Predictions of a model fitted to DFT for possibly hypothetical materials (not first-principles results)

## cubic MgAg(100) deposited on pyrochlore Gd2Sn2O7(110)
ML-r2SCAN+rVV10 with HSE06 band edges results
remark: this method failed a lab check; 4f levels left out
electron barrier: 0.80 eV

## interface of PbHf0.25Ge0.75O3 with Na0.5Ag0.5TaO3, (001) orientation, at the in-plane lattice constant of NdGaO3
an ML model of a dielectric-dependent hybrid + SOC results
remark: this method failed a lab check
electron barrier from the first layer into the second: 0.03 eV

## cubic BiRhS [P213, cubic], N on the S site (N(S))
ML-r2SCAN with HSE06 band edges results
remark: further charges may be stable
transition level above valence band (0/-1): 0.50 eV

## cubic La4NiIn12 [Im-3m, cubic]
ML-r²SCAN results
estimated band gap: 0.00 eV